Within ML-r²SCAN, Si–Ta–O–N glass (34 at.% Si, 1.4 at.% Ta, 50.3 at.% O and 14.2 at.% N) (remark: a learned potential made the glass) is found to have an estimated Eg including tail states of 3.0 eV.
Al–Si–Sc–O glass (14.5 at.% Al, 14.5 at.% Si, 8.2 at.% Sc and 62.9 at.% O) was studied in ML-r²SCAN (remark: a learned potential made the glass), where its estimated Eg including tail states equals 4.3 eV.
Within ML-r2SCAN+D3, GeSiTeS glass (atomic ratio Ge:Si:Te:S = 11:9:37:43) (remark: a learned potential made the glass) is found to have an estimated band gap excluding tail states of 1.4 eV.
AsTeSe glass (atomic ratio As:Te:Se = 21:56:23) was studied in ML-HSE (remark: a learned potential made the glass), where its estimated band gap excluding tail states equals 1.4 eV.
Si–Sr–O–N glass (31.7 at.% Si, 4.3 at.% Sr, 56.3 at.% O and 7.7 at.% N) was studied in ML-r²SCAN (remark: a learned potential made the glass), where its estimated Eg including tail states equals 3.8 eV.
Within ML-r²SCAN, Mg–Si–Sc–O glass (20 at.% Mg, 12.1 at.% Si, 9.6 at.% Sc and 58.4 at.% O) (remark: a learned potential made the glass) is found to have an estimated Eg including tail states of 4.2 eV.
GaSiTe glass (atomic ratio Ga:Si:Te = 7:6:87) was studied in ML-r2SCAN+D3 (remark: a learned potential made the glass), where its estimated band gap excluding tail states equals 0.9 eV.
Al–Si–Sc–O glass (21.6 at.% Al, 10.2 at.% Si, 6.1 at.% Sc and 62 at.% O) was studied in ML-r²SCAN (remark: a learned potential made the glass), where its estimated Eg including tail states equals 4.3 eV.
SbTe glass (atomic ratio Sb:Te = 9:91) was studied in ML-HSE (remark: a learned potential made the glass), where its estimated band gap excluding tail states equals 1.1 eV.
GeSiTe glass (atomic ratio Ge:Si:Te = 9:31:60) was studied in ML-r2SCAN+D3 (remark: a learned potential made the glass), where its estimated band gap excluding tail states equals 1.3 eV.
amorphous Ge28As8Se64 was studied in ML-r2SCAN+D3 (remark: a learned potential made the glass), where its estimated band gap excluding tail states equals 1.7 eV.
Within ML-HSE, Ge–Sc–O–N glass (31.6 at.% Ge, 6.5 at.% Sc, 40.3 at.% O and 21.7 at.% N) (remark: a learned potential made the glass) is found to have an estimated Eg including tail states of 3.6 eV.